Machine-learning estimates, not calculations

MgPSe3(0001) on a 6H SiC(0001)B substrate
functional: ML-predicted r2SCAN+rVV10
work of separation per unit area: 0.68 J/m²

ZrB2(10-11) on a Nb3B2(110) substrate
functional: ML-predicted r2SCAN+rVV10
work of separation per unit area: 4.5 J/m²

MgMoO4(010) on a Sr4P2O(001) substrate
functional: ML-predicted r2SCAN+rVV10
work of separation per unit area: 0.48 J/m²

Rh(001) bonded to pseudobrookite-structured Ta3N5(110)
functional: ML-predicted r2SCAN+rVV10
remark: this method failed its lab check
interface separation energy: 2.48 J/m²

MgAg(100) on a ZrGe(010) substrate
functional: ML-predicted r2SCAN+rVV10
work of separation per unit area: 1.89 J/m²

Al(001) on Cu2O(111) (cuprite structure)
functional: ML-predicted r2SCAN+rVV10
remark: this method failed a lab check: a work of adhesion's change between two substrates
interface separation energy: 2.33 J/m²

Ba3SnO(110) on a ZrW2(110) substrate
functional: ML-predicted r2SCAN+rVV10
work of separation per unit area: 1.82 J/m²

LiZnP(110) on a Cu3NbS4(110) substrate
functional: ML-predicted r2SCAN+rVV10
work of separation per unit area: 1.02 J/m²

Pnma Ru2Si(100) on P6222 TaGe2(10-11)
functional: ML-predicted r2SCAN+rVV10
work of separation per unit area: 4.39 J/m²

Co3O4(100) on a Ca3WO6(001) substrate
functional: ML-predicted r2SCAN+rVV10
work of separation per unit area: 2.83 J/m²

LaRh2(110) on a NbPd3(101) substrate
functional: ML-predicted r2SCAN+rVV10
work of separation per unit area: 4.13 J/m²

V8N(100) on a BiOBr(001) substrate
functional: ML-predicted r2SCAN+rVV10
remark: this method failed a lab check: work of separation
work of separation per unit area: 1.44 J/m²

P213 CoSi(111) on Fddd TiSi2(001)
functional: ML-predicted r2SCAN+rVV10
work of separation per unit area: 4.17 J/m²

P4/mbm Mo3B2(201) on Pa-3 PtAs2(110)
functional: ML-predicted r2SCAN+rVV10
remark: this method failed a lab check: work of separation
work of separation per unit area: 3.09 J/m²

Ce(001) bonded to B-type pentoxide-structured Nb2O5(110)
functional: ML-predicted r2SCAN+rVV10
remark: this method failed a lab check: a work of adhesion's change between two substrates
interface separation energy: 3.05 J/m²

monoclinic MoO2(10-1) on an YIr2(110) substrate
functional: ML-predicted r2SCAN+rVV10
work of separation per unit area: 2.59 J/m²

I4/m Ta4N5(100) on I41/amd Mo2N(001)
functional: ML-predicted r2SCAN+rVV10
work of separation per unit area: 2.8 J/m²

Nb5Se4(100) on a Sn(110) substrate
functional: ML-predicted r2SCAN+rVV10
work of separation per unit area: 0.8 J/m²

Nb4N5(100) on a Cs2Se3(110) substrate
functional: ML-predicted r2SCAN+rVV10
remark: this method failed a lab check: work of separation
work of separation per unit area: 1.1 J/m²

BaBiO3(111) on a MgH2(110) substrate
functional: ML-predicted r2SCAN+rVV10
work of separation per unit area: 2.15 J/m²

Na(110) on a Cu6Sn5(100) substrate
functional: ML-predicted r2SCAN+rVV10
work of separation per unit area: 1.25 J/m²

In(101) bonded to C-ended antiperovskite-structured Ti3AlC(001)
functional: ML-predicted r2SCAN+rVV10
remark: this method has passed no lab check, and failed one on pairs that react
interface separation energy: 2.07 J/m²

P4/mbm Hf3Ge2(110) on Pa-3 RuTe2(110)
functional: ML-predicted r2SCAN+rVV10
remark: this method failed a lab check: work of separation
work of separation per unit area: 2.97 J/m²

Sc5Si3(10-10) on a Pd2B(101) substrate
functional: ML-predicted r2SCAN+rVV10
work of separation per unit area: 3.6 J/m²

LiGa(111) on a NiSi2(111) substrate
functional: ML-predicted r2SCAN+rVV10
work of separation per unit area: 1.47 J/m²

CdCN2(11-20) on a Cu2HgSiS4(010) substrate
functional: ML-predicted r2SCAN+rVV10
work of separation per unit area: 0.57 J/m²

P63/mcm Hf5Al3N(10-10) on Fm-3m Pt(100)
functional: ML-predicted r2SCAN+rVV10
work of separation per unit area: 6.18 J/m²

ilmenite-type CaSnO3(10-14) on a LaFeO3(100) substrate
functional: ML-predicted r2SCAN+rVV10
work of separation per unit area: 1.73 J/m²

Ca(111) on a Cr2AlC(0001) substrate
functional: ML-predicted r2SCAN+rVV10
work of separation per unit area: 2.47 J/m²

OsAl2(001) on a ZnCl2(110) substrate
functional: ML-predicted r2SCAN+rVV10
work of separation per unit area: 0.96 J/m²

Sc(0001) bonded to MnP-structured NiSi(111)
functional: ML-predicted r2SCAN+rVV10
remark: this method has passed no lab check, and failed one on pairs that react
interface separation energy: 4 J/m²

NdNbO4(010) on a ScPO4(110) substrate
functional: ML-predicted r2SCAN+rVV10
work of separation per unit area: 1.13 J/m²